compound & symmetry & functional & result \\
\hline
AgErF4 & I41/amd & ML-r²SCAN & elastic stiffness C13 75 GPa \\
RbNa2LaCl6 & R3 & ML-r²SCAN+rVV10 shifted to the HSE06 gap & n$_{⊥c}$ (λ = 589 nm) 1.6 \\
Sr8Zn2Al & C2/m & ML-r²SCAN & P-wave velocity V$_P$ 3.1 km s⁻¹ \\
BaTi$_2$Zn$_4$Sn$_4$Bi$_4$O$_{23}$ & Pba2 & ML-DD-r²SCANH with spin-orbit coupling & E$_g$^dir − E$_g$ (DD-r2SCANH) 0.03 eV \\
NaBaGe & P$\bar{6}$2m & ML-r²SCAN & total magnetic moment per atom 0.00 μB per atom \\
BeAl3CuSe5S & Cc & ML-r²SCAN & abs(d$_h$) 0.6 pC/N \\
Sc6Co5 & Immm & ML-r²SCAN & Poisson ratio 0.24 \\
Mg$_2$Pt$_2$Bi & P4/mbm & ML-r²SCAN & lowest volume plasmon energy E$_p$ 12 eV \\